Surrogate-model predictions

- polar orthorhombic HfO2, S_O-C_i complex: ML-predicted HSE06 (remark: shallow levels aren't counted) +4/0 thermodynamic level (from VBM) 3.15 eV
- silicon, bromine in place of one silicon atom next to titanium replacing a silicon atom: ML-estimated HSE06 (remark: shallow levels aren't counted) +3/+2 level relative to the VBM 0.23 eV
- zinc-blende GaAs (F-43m), single C atom replacing Ga and the In-on-Ga substitution on neighbouring sites: surrogate HSE06 (remark: shallow levels aren't counted) +1/-1 level relative to the VBM 1.26 eV
- 4H-SiC (P63mc), Hf-on-C substitution as a nearest neighbour of Pt at a site normally held by C: estimated HSE06 (remark: shallow levels aren't counted) position of the -1/-2 level above the VBM 3.01 eV
- monoclinic ZrO2, 1NN complex of a single Ga atom replacing Zr with the W_Zr substitutional defect: surrogate HSE06 (remark: shallow levels aren't counted) ε(0/-1) above the valence band maximum 3.77 eV
- low quartz (SiO2), Ge on the Si sublattice in the first coordination shell of a single Ca atom replacing Si: ML-HSE06 (remark: shallow levels aren't counted) ε(-1/-2) above the valence band maximum 3.2 eV
- HfZrO4 (Pc), Al on Zr's site next to a vacancy of Zr, an ordered alloy: surrogate HSE06 (remark: shallow levels aren't counted) 0/-1 charge-state transition energy above the VBM 1.21 eV
- wurtzite AlN, substitutional P on the Al sublattice beside substitutional As on the N sublattice: estimated HSE06 (remark: shallow levels aren't counted) 0/-2 level, VBM-referenced 4.86 eV